{"compound": "Mg2InPN4", "space_group": "Pmn21", "system": "(110) surface, from the bulk band edges", "method": "ML-r2SCAN meta-GGA", "valence band maximum below the vacuum level [eV]": 4.41}
{"compound": "junction between HgMgTe (Hg fraction 0.4375) and MgSeTe (Te fraction 0.75) on a (001) GaSb substrate", "method": "ML-HSE06 with spin–orbit coupling", "remark": "this method failed a lab check", "conduction-band offset (second layer minus the first layer) [eV]": 0.87}
{"compound": "junction between ZnSSe (Se fraction 0.875) and GaAsP (P fraction 0.0625) on a (001) InP substrate", "method": "ML-HSE06 with spin–orbit coupling", "remark": "this method failed a lab check", "conduction-band offset (second layer minus the first layer) [eV]": -0.31}
{"compound": "junction between InGaAs (In fraction 0.875) and gallium arsenide on a (001) In0.5Al0.5P substrate", "method": "ML-HSE06 with spin–orbit coupling", "remark": "this method failed a lab check", "valence-band offset (first layer minus the second layer) [eV]": 0.29}
{"compound": "V3Sn (100) (Pm-3n) contact to SiC2N4 (100) (Pn-3m)", "method": "ML-r2SCAN+rVV10 with HSE06 band edges", "remark": "this method failed a lab check", "barrier height Φ_Bn [eV]": 2.73}
{"compound": "KGdTeSe", "space_group": "R3m", "system": "N on Te's site", "method": "ML-r2SCAN with HSE06 band edges", "remark": "further charges may be stable", "(0/-1) defect level above the top of the valence band [eV]": 0.20}
{"compound": "lead (111)/1L-BiOBr contact", "method": "ML-r2SCAN+rVV10", "unrelaxed interfacial cleavage energy [J/m^2]": 0.31}
{"compound": "amorphous Si59B26Mg15 oxynitride with 6% N", "method": "ML-r2SCAN+rVV10", "remark": "a learned potential made the glass", "energy of formation from the elements [eV/atom]": -2.71}
{"compound": "Sn", "space_group": "Fd-3m", "system": "dilute Co solute", "method": "ML-r2SCAN meta-GGA", "heat of solution ΔH_sol from the pure element [eV]": 2.06}
{"compound": "TiGaSi", "space_group": "Cmcm", "system": "(111) surface", "method": "ML-r2SCAN meta-GGA", "work function Φ [eV]": 4.19}
{"compound": "Pd", "space_group": "Fm-3m", "system": "dilute Hf solute", "method": "ML-r2SCAN meta-GGA", "heat of solution ΔH_sol from the pure element [eV]": -3.78}
{"compound": "a-W0.5Mo0.29Co0.21", "method": "ML-r2SCAN meta-GGA", "remark": "a learned potential made the glass", "energy of formation from the elements [eV/atom]": 0.35}
{"compound": "Pm-3m Ti3InN(100) on R3c BiAlO3(11-20)", "method": "ML-r2SCAN+rVV10 with HSE06 band edges", "remark": "this method failed a lab check", "barrier height Φ_Bn [eV]": 0.78}
{"compound": "amorphous Si86Mg14 oxide", "method": "an ML model of a learned potential", "ρ_mass [g/cc]": 2.26}
{"compound": "melt-quenched amorphous Sr0.65Si0.3Ti0.05O1.35", "method": "an ML model of a learned potential", "ρ_mass [g/cc]": 3.96}
{"compound": "amorphous Ge29Se52Te19", "method": "ML-r2SCAN meta-GGA", "remark": "a learned potential made the glass", "static dielectric constant": 10.9}
{"compound": "La6SiP2Te3", "space_group": "C2/m", "system": "(10-1) surface", "method": "ML-r2SCAN meta-GGA", "r²SCAN ΔE_ads(O) [eV]": -1.72}
{"compound": "BaTa2O6", "space_group": "C2/m", "method": "ML-r2SCAN+U", "hole effective mass [m_e]": 2.09}
{"compound": "La9Ru4In5", "space_group": "I4/mmm", "method": "ML-DFT (PBEsol)", "bulk modulus B_0 [GPa]": 59}
{"compound": "melt-quenched amorphous Hf0.54Si0.35Ti0.11O2", "method": "ML-r2SCAN+rVV10", "remark": "a learned potential made the glass", "energy of formation from the elements [eV/atom]": -3.39}
{"compound": "Bi2Gd2Cu2TiO10", "space_group": "P21/c", "method": "ML-r2SCAN+U, with HSE06's ε∞", "static dielectric constant κ": 33.7}
{"compound": "Lu2PH", "space_group": "Cmcm", "method": "ML-r2SCAN meta-GGA", "predicted band-gap energy [eV]": 0.00}
{"compound": "Mn5CrO6", "space_group": "P42/mmc", "method": "ML-r2SCAN+U", "remark": "without LO-TO splitting", "highest Γ-point phonon frequency [cm^-1]": 615}
{"compound": "gallium oxide (100) (C2/m) covered by InGaAs2 (112) (P-4m2) [zincblende (110)]", "method": "ML-r2SCAN+rVV10 with HSE06 band edges", "valence-band offset (film minus the substrate) [eV]": 2.97}
{"compound": "melt-quenched amorphous Al0.23Ge0.13As0.17Te0.42Se0.05", "method": "ML-r2SCAN+D3", "remark": "a learned potential made the glass", "form. energy [eV/atom]": -0.24}
{"compound": "Sr2BiYS5", "space_group": "Pbca", "system": "neutral bismuth vacancy, Bi-rich", "method": "ML-r2SCAN+rVV10", "E_f [eV]": 3.65}
{"compound": "melt-quenched amorphous Al0.69Ti0.16La0.15O1.58", "method": "ML-r2SCAN+rVV10", "remark": "a learned potential made the glass", "mass density ρ_m [g/cc]": 3.93}
{"compound": "PtAu2Al6", "space_group": "I4/mmm", "system": "(110) surface", "method": "ML-r2SCAN meta-GGA", "r²SCAN ΔE_ads(O) [eV]": -1.62}
{"compound": "TaRhFeIr5", "space_group": "P4/mmm", "system": "(112) surface", "method": "an ML model of the study of adsorption in HSE06+D4 (starting from r2SCAN's structures)", "ΔE_H* (HSE06+D4) [eV]": -0.90}
{"compound": "Rb2Np2S5", "space_group": "Cmce", "method": "ML-r2SCAN meta-GGA", "average lattice thermal conductivity κ_L at 300 K without isotope scattering (Boltzmann transport equation, r2SCAN) [W/(m·K)]": 1.44}
{"compound": "P-6m2 GaSe(0001) on P-3m1 BaMg2As2(10-11)", "method": "ML-r2SCAN+rVV10 with HSE06 band edges", "valence-band offset (film minus the substrate) [eV]": -1.38}
{"compound": "sodium (110) (Im-3m)/Na2PtO2 (001) (Immm) junction", "method": "ML-r2SCAN+rVV10", "remark": "this method failed a lab check", "work of separation W_sep [J/m^2]": 0.50}